Estimated by a model fitted to DFT

zinc-blende GaAs (F-43m), vacancy of As next to interstitial F; ML-estimated HSE06 (remark: shallow levels aren't counted); (0/2-) charge transition level above the VBM: 1.17 eV
α-Al2O3 (R-3c), F on O's site next to interstitial O; ML-predicted HSE06; complex binding energy (neutral pair from neutral constituents, positive means attraction): 4.56 eV
Y3Al5O12 (Ia-3d), La migration by the interstitial mechanism, garnet, charge +3; ML-HSE06; migration barrier: 1.62 eV
wurtzite ZnO, nickel–tantalum complex (Niᵢ–Ta_Zn); ML-predicted HSE06; complex binding energy (Ta_Zn• + Niᵢ× + e⁻ ⇌ (Ta_Zn-Niᵢ)×, positive means attraction): 0.24 eV
m-HfO₂, oxygen–vacancy complex (Oᵢ–V_Hf); ML-predicted HSE06 (remark: shallow levels aren't counted); (0/2-) charge transition level above the VBM: 1.98 eV
diamond-cubic Ge (Fd-3m), interstitial C next to interstitial O; ML-HSE06 (remark: shallow levels aren't counted); (+/0) charge transition level above the VBM: 0.1 eV
wurtzite AlN (P6₃mc), rhenium–niobium complex (Re_Al–Nb_Al); ML-estimated HSE06 (remark: shallow levels aren't counted); (2+/+) charge transition level above the VBM: 2.76 eV
YOF (R-3m), iron hopping between interstitial positions, rhombohedral, 2+ charge state; ML-estimated r²SCAN; migration barrier: 2.08 eV
zinc-blende SiGe (F-43m), oxygen–tantalum complex (Oᵢ–Ta_Ge), an ordered alloy; estimated HSE06; complex binding energy (Fermi energy at the valence band edge, positive means attraction): 0.48 eV
HfSiO₄ (I4₁/amd), hydrogen–niobium complex (Hᵢ–Nb_Si); ML-predicted HSE06 (remark: shallow levels aren't counted); (0/-) charge transition level above the VBM: 5.4 eV
A-type La₂O₃, phosphorus–aluminum complex (P_La–Al_La); ML-predicted HSE06; complex binding energy (Al_La× + P_La•• ⇌ (Al_La-P_La)••, positive means attraction): 0.53 eV
Si₂N₂O (Cmc2₁), manganese–calcium complex (Mnᵢ–Ca_Si); estimated HSE06; complex binding energy (Ca_Si× + Mnᵢ•• ⇌ (Ca_Si-Mnᵢ)••, positive means attraction): 2.53 eV
tetragonal SrTiO3 (I4/mcm), La on Ti's site next to Lu on Ti's site; surrogate HSE06; complex binding energy (La_Ti× + Lu_Ti′ ⇌ (La_Ti-Lu_Ti)′, positive means attraction): -0.12 eV
2H-WSe₂, selenium–lanthanum complex (Seᵢ–La_W); estimated HSE06 (remark: shallow levels aren't counted); (+/0) charge transition level above the VBM: 0.21 eV
cubic Y₂O₃ (Ia-3), beryllium–vacancy complex (Beᵢ–V_O); surrogate HSE06 (remark: shallow levels aren't counted); (4+/3+) charge transition level above the VBM: 2.48 eV
3C-SiC, yttrium–chlorine complex (Y_C–Cl_Si); ML-estimated HSE06 (remark: shallow levels aren't counted); (0/-) charge transition level below the CBM: 0.12 eV